Estimated by a model fitted to DFT

We ran estimated r2SCAN+rVV10 on dimolybdenum carbide (010) (Pbcn) on a platinum ditelluride (0001) (P-3m1) substrate and found that its separation work is 1.92 J m⁻².
When NdPt₂ (100) (Fd-3m) on a copper niobium sulfide (100) (P-43m) substrate is calculated with estimated r2SCAN+rVV10 (remark: this method failed a lab check: work of separation), the separation work is 1.85 J m⁻².